Estimates, from a fitted model

# ML-estimated characteristic Debye temperature [kelvins]
Yb$_3$Pd = 131
Mg$_3$H$_6$N$_4$ = 495
TmBe$_{13}$ = 893
NaCa$_3$Ir$_4$O$_{12}$ = 383
ScCoS = 472
Sc$_2$Ti$_6$Bi$_9$C$_{13}$Cl$_5$ = 222
YGePt = 284
Cr$_2$FeC = 603
YRuBi = 232
KRu$_2$O$_6$ = 320
ErAl$_{0.61}$Si$_{1.39}$ = 377
AsSeS = 173
Sb$_2$Pt$_3$ = 191
SrCu$_4$Co = 284
Cr$_2$W$_2$N$_2$O$_{17}$ = 248
Ba$_8$Ga$_{3.9}$Sb$_{42.1}$ = 182
Mg$_3$FeTe$_4$ = 193
Hf$_{0.3}$Ta$_{0.7}$ = 194
BaCo2Se3 = 214
NaCo2As2 = 254
TlNi$_2$Te$_2$ = 162
ZnH$_2$ (zinc hydride) = 326
GdFeAs = 291
SrSb$_2$Ru$_2$ = 238
Ni2Rh3B = 391
Sr$_2$BaSb$_2$ = 179
BaSi5 (P6/mmm) = 402
Gd$_3$In = 184
InNaSe4Zn2 = 211
Na$_2$Cr$_3$As$_3$ = 246
BeSiTe$_4$Ag$_2$ = 190
PrBiS$_2$O = 225